Estimates for ideal, clean interfaces

MoGe₂(100) [Pnma]/InN(101̄0) [P6₃mc] by surrogate r²SCAN+rVV10 (remark: this method failed a lab check: work of separation) -> work of separation 1.97 J/m²
Al₄CO₄(110) [Cmc2₁]/BeO(101̄0) [P6₃mc] by surrogate r²SCAN+rVV10 -> work of separation 1.43 J/m²
YSe(100) [Fm3̄m]/CuInTe₂(001) [I4̄2d] by surrogate r²SCAN+rVV10 (remark: this method failed a lab check: work of separation) -> work of separation 1.14 J/m²
Mo₃Ge(110) [Pm3̄n]/CaCl₂(010) [Pnnm] by surrogate r²SCAN+rVV10 (remark: this method failed a lab check: work of separation) -> work of separation 0.94 J/m²